Surrogate-model predictions for possibly hypothetical materials (not first-principles results):

With ML-r2SCAN, we obtain for the (30-1) surface of SrOs2CaIrB4 (P2) a work function φ of 3.43 eV.

With ML-r2SCAN+rVV10, we obtain for Pd2S (4 1 0) (Pnma, #62) a work function φ of 5.32 eV.

Calculations on the (103) surface of CuSnOS (P4/nmm) with ML-r2SCAN+rVV10 yield a work function φ of 4.92 eV.

With ML-r2SCAN, we obtain for OsSi (0 1 0) (Pmmn, #59) a work function φ of 4.94 eV.